Machine-learning estimates, not calculations

| compound | theory | interface separation energy [J/m^2] |
|---|---|---|
| bismuth(01-12) (R-3m)/Pd5B2(201) (C2/c) stack | estimated r²SCAN+rVV10 | 1.93 |